Estimates for ideal, clean interfaces

According to estimated r2SCAN+rVV10, TaN(11-20) [P-6m2] grown on tetragonal MoO2(100) has a W_sep of 2.09 J/m^2.

At the estimated r2SCAN+rVV10 level, tetragonal CoPt(101) grown on body-centered tetragonal In(101) shows a W_sep of 2.28 J/m^2.

According to estimated r2SCAN+rVV10, CaCu5-type ThIr5(0001) grown on hexagonal YCu5(11-21) has a W_sep of 4.46 J/m^2.

According to estimated r2SCAN+rVV10, Fm-3m Yb(111) on P-6m2 MoP(10-11) has a W_sep of 2.66 J/m^2.